# ML estimates for materials that may not exist

ML-r²SCAN+rVV10 with HSE06 band edges run on MgZnTe₂ [Pna2₁], V_Te, at the defect's most favorable μ limit (remark: further charges may be stable) finished: defect formation energy with EF halfway between the VBM and CBM = 2.58 eV
ML-r²SCAN run on beta-Ti, phosphorus dissolved at low concentration finished: solution energy relative to the elemental solute = -2.01 eV
ML-r²SCAN with HSE06 band edges run on InGaAs₂(110) with a Hf₅Si₃ overlayer (remark: this method failed a lab check) finished: n-type Schottky barrier height = -0.13 eV
ML-r²SCAN+rVV10 with HSE06 band edges run on P63/mmc InGaO3(10-12) on I41/a SrAu2O4(112) finished: valence band offset Ev(film) − Ev(substrate) = -1.02 eV
ML-r²SCAN run on GaIr [P4/mmm], Ir–Ga exchange defect, charge: 0 finished: formation energy of a close antisite pair = 2.24 eV
ML-r²SCAN run on Sn₃Zr gate on amorphous Al₂O₃ (remark: a learned potential made the glass) finished: rigid work of separation = 0.59 J m-2
ML-r²SCAN run on YTaGe [P4/nmm] finished: estimated energy gap = 0.00 eV
ML-r²SCAN+rVV10 with HSE06 band edges run on cubic C(100)/orthorhombic LaScO₃(111) junction finished: valence band offset Ev(film) − Ev(substrate) = 2.27 eV
ML-r²SCAN run on ZnSe(001) with a TiC overlayer finished: interfacial energy per unit area (γ_int) = 0.23 J m-2
ML-r²SCAN run on Er4Fe2O9 [Pbam] finished: isotropic average of the lattice thermal conductivity tensor at 300 K without isotopic disorder (phonon Boltzmann equation, r2SCAN meta-GGA) = 3.7 W/(m K)
ML-HSE06 + SOC run on interface of In₀.₁₂₅Al₀.₈₇₅As₀.₃₁₂₅P₀.₆₈₇₅ with InP, strained to GaAs (001) (remark: this method failed a lab check) finished: conduction band offset Ec(second layer) − Ec(first layer) = -0.11 eV
ML-r²SCAN run on Li₂LaAlS₄ [I4̄2m], neutral V_S, under sulfur-rich conditions finished: formation energy E_f = 4.12 eV
ML-r²SCAN with HSE06 band edges run on InGaP₂(001) with an Ir₂P overlayer (remark: this method failed a lab check) finished: n-type Schottky barrier height = 0.79 eV
ML-r²SCAN+rVV10 run on Mn₂SnTe₄ [Pnma] finished: estimated energy gap = 0.11 eV
ML-r²SCAN+rVV10 with HSE06 band edges run on cubic MgSe₂(100)/tetragonal CuInS₂(101) junction finished: valence band offset Ev(film) − Ev(substrate) = -0.43 eV
ML-HSE06 run on Tl₂YCuSe₃ [P6₃/mmc] finished: estimated energy gap = 1.23 eV
ML-r²SCAN+rVV10 run on Th₇Zr₃O₂₀ [P1̄], (100) surface plane finished: ionisation energy = 5.77 eV
ML-r²SCAN run on CaLa3CoTi3O12 [P1], neutral O vacancy, O-rich finished: formation energy E_f = 5.84 eV
ML-r²SCAN run on La₃Ac₄Po₈ [R3̄m] finished: modulus of elasticity in shear = 18.6 GPa
ML-r²SCAN run on CaGe₁₂Pd₃Pt [P4mm] (remark: without LO-TO splitting) finished: top zone-centre optical mode = 253 cm-1
ML-r²SCAN run on Fr₂KEuMg₂F₁₀ [Amm2] finished: electron effective mass = 34 m0
ML-r²SCAN run on SrAs₂O₆ [P3̄1m], (101̄0) surface plane finished: surface energy per unit area = 0.98 J m-2
ML-r²SCAN+U run on Mn7Si4Se4O12 [Imm2] finished: estimated energy gap = 1.46 eV
ML-r²SCAN run on Sr5BeNb36O96 [Pm] (remark: without LO-TO splitting) finished: top zone-centre optical mode = 991 cm-1